non-crystalline Sb$_{51}$S$_{37}$Se$_{12}$ | ML-r2SCAN+rVV10 (remark: a learned potential made the glass) | material density 4.76 g/cm3